Machine-learning estimates, not calculations

formula; method; remark; ideal work of separation [J m-2]
R-3m Y2C(0001) on Cmcm Fe3Al2Si4(001); ML-predicted r2SCAN+rVV10; -; 3.19
zirconium nitride (100) grown on Zr2Ni(211); ML-predicted r2SCAN+rVV10; -; 2.99
lithium iodide (111) grown on aluminum antimonide (111)A; ML-predicted r2SCAN+rVV10; -; 0.55
Fm-3m NbN(100) on F-43m GaAs(110); ML-predicted r2SCAN+rVV10; this method failed a lab check: work of separation; 1.06